Calculated results with some random noise added

Q: What does approximate HSE06 give for Si at a site normally held by C and As at a site normally held by Si side by side in 4H-SiC (remark: As_Si–Si_C can rearrange into a lower defect)?
A: The fixed-charge binding energy for As_Si(+1) + Si_C(0) + 2 e⁻ → As_Si–Si_C(-1) is 0.58 eV.